Estimated by a model fitted to DFT

Compound; Space group; Case; Method; Remark; Result
zinc-blende GaAs; F-43m; substitutional Ta on the Ga sublattice next to interstitial N; ML-HSE06; shallow levels aren't counted; E_C − ε(+1/0) 0.37 eV
monoclinic HfO2; -; Cd_Hf-Ti_Hf complex; ML-estimated HSE06; shallow levels aren't counted; CBM-referenced depth of ε(-1/-2) 4.53 eV